interface between Zr2Cu and 6H-SiC(000-1) | ML-r²SCAN with HSE06 band edges (remark: this method failed a lab check) | n-type SBH: 1.03 eV
tetragonal barium titanate (100) covered by thallium iodide (111) | ML-r²SCAN+rVV10 with HSE06 band edges | valence band offset ΔEv (positive if lower in the substrate): 2.11 eV